Estimates, from a fitted model

Table. ML-estimated thermal conductivity [W/mK].
ZnAl2SiAs4: 14.5
TaCoCd [F-43m]: 13.7
ZrCr4Se2O12: 3.10
PdCl: 5.7
Y6Ge4S17: 1.75
Cd4Te6Br6O13: 0.95
K8Sc3Nb3IrO18: 1.89